Surrogate-model predictions

Q: What does surrogate r2SCAN+rVV10 give for CuPd(110) on CaMoO4(112) (scheelite structure) (remark: this method failed a lab check: a work of adhesion's change between two substrates)?
A: The interfacial work of separation is 0.8 J m-2.

Q: What does surrogate r2SCAN+rVV10 give for a film of Au(001) on TiB(210) (FeB structure) (remark: this method has passed no lab check, and failed one on pairs that react)?
A: The interfacial work of separation is 3.2 J m-2.

Q: What does surrogate r2SCAN+rVV10 give for the trigonal Tm2O2S(01-11)/tetragonal MgF2(100) interface?
A: The interfacial work of separation is 0.8 J m-2.

Q: What does surrogate r2SCAN+rVV10 give for the cubic V3Si(100)/cubic Mo3Si(100) interface?
A: The interfacial work of separation is 5.1 J m-2.

Task: estimate the surrogate r2SCAN+rVV10 result for CoAl(110) on AlF3(01−12) (rhombohedral trifluoride structure) (remark: this method failed a lab check: a work of adhesion's change between two substrates).
Answer: interfacial work of separation 0.5 J m-2

Q: What does surrogate r2SCAN+rVV10 give for the L12 ScRh3(110)/ZrSi2-type HfGe2(010) interface?
A: The interfacial work of separation is 4.7 J m-2.

Task: estimate the surrogate r2SCAN+rVV10 result for Mg(0001) on NaTaO3(120) (orthorhombic perovskite structure) (remark: this method failed a lab check: a work of adhesion's change between two substrates).
Answer: interfacial work of separation 0.9 J m-2

Q: What does surrogate r2SCAN+rVV10 give for the rhombohedral KBrO3(11-20)/tetragonal AgGaS2(110) interface?
A: The interfacial work of separation is 0.5 J m-2.

Task: estimate the surrogate r2SCAN+rVV10 result for I4/mmm NbPd3(001) on I-42m Ag2ZnSnS4(001) (remark: this method failed a lab check: work of separation).
Answer: interfacial work of separation 2.4 J m-2

Q: What does surrogate r2SCAN+rVV10 give for P63/mmc Tm(10-10) on Fd-3m LuIr2(111)?
A: The interfacial work of separation is 4.3 J m-2.

Q: What does surrogate r2SCAN+rVV10 give for the orthorhombic LaInO3(110)/hexagonal MoSe2(0001) interface?
A: The interfacial work of separation is 0.4 J m-2.

Task: estimate the surrogate r2SCAN+rVV10 result for the tetragonal MnPd(101)/cubic LaNi2(100) interface.
Answer: interfacial work of separation 3 J m-2

Task: estimate the surrogate r2SCAN+rVV10 result for the hexagonal ZnS(10-10) [4H polytype]/orthorhombic BaH2(100) interface.
Answer: interfacial work of separation 1 J m-2

Task: estimate the surrogate r2SCAN+rVV10 result for the cubic TmAu(100)/NaCl-type HoN(100) interface (remark: this method failed a lab check: work of separation).
Answer: interfacial work of separation 2.6 J m-2

Task: estimate the surrogate r2SCAN+rVV10 result for the hexagonal MoN(10-10)/orthorhombic YGe3(010) interface.
Answer: interfacial work of separation 2.7 J m-2

Q: What does surrogate r2SCAN+rVV10 give for the tetragonal SnO2(100)/rhombohedral KLaO2(0001) interface?
A: The interfacial work of separation is 0.6 J m-2.